Estimated by a model fitted to DFT

compound, symmetry, case, theory, result
SiC, P63mc, "interstitial Lu with charge +3, 4H", ML-predicted r2SCAN, migration barrier 2.35 eV
Ge, Fd-3m, "Mo_Ge bound to a nearest-neighbour Ge vacancy in charge state -2, diamond-cubic", ML-predicted HSE06, migration barrier 1.63 eV
BeO, P63mc, "C migration by the vacancy mechanism, wurtzite, on O's site, paired with a vacancy of O, charge +2", surrogate r2SCAN, hopping barrier for long-range diffusion 2.58 eV
CdTe, F-43m, "interstitially diffusing C with charge +4, zinc-blende", estimated r2SCAN, long-range migration barrier 1.25 eV
ZrO2, P21/c, "Cu in interstitial configuration in charge state 0, monoclinic", ML-estimated r2SCAN, migration enthalpy 1.87 eV
ZnO, P63mc, "vacancy-assisted Ge on Zn sites (with V_Zn) in the 0 charge state, wurtzite", ML-predicted r2SCAN, long-range migration barrier 1.7 eV